Estimates, from a fitted model

Columns: ML-estimated highest optical phonon frequency [cm⁻¹]; ML-estimated incompressibility [GPa]; ML-estimated Debye temperature [K]; ML-estimated thermal conductivity k [W/m·K]
La$_{2}$W$_{2}$Ir$_{2}$O$_{13}$: 847, 131, 329, 3.14
Cs3NO4: 1295, 23.5, 146, 0.71
GaCuS$_{2}$O$_{8}$: 1269, 59, 425, 2.48
SiS: 538, 28.2, 334, 10.3
Ga$_{0.55}$Fe$_{1.45}$O$_{3}$ [Pna2$_{1}$]: 744, 194, 562, 6.7
Zn$_{0.982}$Cr$_{2.006}$Al$_{0.0039}$La$_{0.0001}$O$_{4}$: 683, 208, 582, 8.6
YSi$_{6}$N$_{9}$: 1119, 189, 791, 9.6
Nd2Ti1.5Ru0.5O5S2: 707, 123, 383, 2.39
Sr$_{2}$Fe$_{0.15}$Co$_{0.85}$Te$_{0.91}$O$_{6}$ [C2/m]: 739, 141, 399, 2.67
BaLa2SnO6: 661, 121, 377, 2.22
SrMg(SiO$_{3}$)$_{2}$: 1084, 104, 592, 4.24
tungsten(II) oxide: 396, 268, 392, 25.3
Na0.9Li0.1CN: 2092, 20.1, 276, 2.29
Ca$_{4}$Nb$_{2}$O$_{9}$: 777, 128, 528, 3.43
CdGeO2: 638, 72, 285, 3.07
C12N: 1820, 114, 953, 67